Estimates, from a fitted model

Table. ML-estimated Debye temperature [K].
InCa₃Sb₃ is 232
AlOY₄ is 338
NbSi3 is 683
Ba₂CoTe₀.₂W₀.₈O₆ is 363
Re0.31Mo0.69 is 384
ZnSr₂P₂ is 314
I41md CeSiS is 326
Dy3In4Si is 232
SnS0.97Te0.03 is 218
Ga₄CoDy₂Ge₂ is 309
LaNi1.6Fe0.4B2C is 490
Fe₀.₂Rh₁.₈ is 443
Sr₂CaAs₂ is 242
Sm₂Mg₀.₇₅Cd₀.₂₅Ni₁.₉₃ is 233
Mn₄Ga₈Se is 319
Pt₃In₄Ce₃ is 199
YSb₃Au₂S₄F₃₂ is 154
LiGaSiH2S5 is 305
GaSnSbSe is 205
Re₂Sr is 221
Pt₀.₀₄Pd₀.₉₆ is 273
Al₅RhLa is 438
HgSnAs₂ is 202
LuV6Si6 is 621